However they are worded, all statements below give machine-learned estimates of the named method's results, not calculations or measurements. Some random noise has been added.

For one boron atom in an interstitial position trapped by the dopant-decorated vacancy Se2V in Si, the interstitial binding energy (relative to the existing neutral cluster and a distant neutral interstitial, positive if bound) expected from estimated HSE06 is 3.3 eV.
Note on S on Si's site next to interstitial vanadium in zinc-blende SiGe (F-43m, an ordered alloy): pair binding energy (> 0 is attractive) for neutral pair from neutral constituents with estimated HSE06 is 1.14 eV.
Going by estimated HSE06, the total association energy (energy released when the vacancy and all dopants come together, all species neutral) for a vacancy decorated with two Mg and one As on adjacent substitutional sites in diamond cubic Si (Fd-3m) should be 5.82 eV.
Within the estimated HSE06 approximation, the binding energy for neutral defects (> 0 is attractive) for the Al$_{\mathrm{Si}}$-S$_{\mathrm{i}}$ associate in diamond cubic Si takes the value 0.91 eV.
In estimated HSE06, the interstitial trapping energy associated with a complex of one vacancy and three In on adjoining lattice sites in diamond-cubic Ge (Fd-3m) after capturing interstitial chromium (remark: all defects neutral) is 2.3 eV.
This section concerns a Na-for-Ge substitution paired with a P-for-Si substitution in zinc-blende Si0.5Ge0.5 (atomically ordered alloy), whose E_bind (neutral pair from neutral constituents, > 0 is attractive) in estimated HSE06 is 2.1 eV.
Modelling a vacant site bordered by three S and one In in substitutional positions in silicon-I (remark: all defects neutral) with estimated HSE06, one finds that the total binding energy is about 9.5 eV.
Note that the estimated HSE06 binding energy (positive if they attract) (between neutral defects) for Cu_Si-Sb_Si in zinc-blende Si0.5Ge0.5 (atomically ordered alloy) is about 1.5 eV.
For the total complex binding energy (summed formation energies of the neutral constituents minus that of the neutral cluster) of a vacancy decorated with one Mg and one P on adjacent substitutional sites in diamond-cubic germanium (Fd-3m), estimated HSE06 yields 3.4 eV.
If you need the complex binding energy (neutral defects, energy released on pairing) for Bi on Ge's site next to interstitial Al in diamond-cubic Ge (Fd-3m), estimated HSE06 gives about 0.0 eV.
What does estimated HSE06 give for the binding energy (positive if they attract) (between neutral defects) of the platinum–platinum complex (Pt_Si–Pt_Si) in elemental silicon-I? 0.16 eV.
For the complex formed when chlorine at an interstitial site joins a vacant site bordered by four N in substitutional positions in diamond-cubic Ge, estimated HSE06 gives the sequential binding energy (energy with which the preformed neutral cluster holds one further neutral interstitial) as about 2.9 eV.
With the estimated HSE06 functional, the association energy (neutral pair from neutral constituents, positive if bound) for a Li interstitial defect next to a Pt interstitial defect (Li_{i}–Pt_{i}) in elemental silicon works out to about 1.0 eV.
